Estimates for ideal, clean interfaces

Fm-3m LaTe(100) on P63/mmc Co(0001) by ML-r²SCAN+rVV10 -> work of separation 2 J/m^2
Pm-3m TmIn3(100) on Pnna GeAsSe(001) by ML-r²SCAN+rVV10 (remark: this method failed a lab check: work of separation) -> work of separation 1 J/m^2